Estimates, from a fitted model

# ML-estimated thermal conductivity [W/m·K]; ML-estimated volume per atom [Å³]; ML-estimated formation enthalpy [eV atom⁻¹]; ML-estimated Debye temperature [K]
Ho₂Er₂Lu₂Si₆O₂₁ is 3.9 12.72 -3.6 479
Zr0.5Sc0.7F3.3 is 4.1 16.70 -4.0 388
BaMg₂Tl₂ is 15 29.7 -0.31 177
BaSrSe₂O₈ is 1.9 15.01 -2.0 316
GdSBr [Pmmn] is 1.7 28.7 -2.3 189
Cu₂TeSe₃ is 4.3 21.7 -0.16 218
Ba0.88Sr0.12F2 is 3.4 19.22 -4.2 288
AlAs0.3Sb0.7 is 20 26.9 -0.35 319
Ni0.999Tm0.001MoS4 is 4.9 17.91 -0.56 303
KZnCl₃ is 0.9 26.3 -1.8 200
BaTi₀.₉W₀.₁O₃ is 2.7 12.93 -3.4 409
CeAgBr₄ is 0.62 30.2 -1.7 149
LiMg₉Zn₃InO₁₄ is 4.4 10.04 -2.7 645
K₆Mg₃AgF₁₃ is 1.7 15.45 -3.2 376
CsAlTe₂ is 1.0 40.1 -1.0 115
NdSSbSe₂ is 0.9 25.6 -1.3 214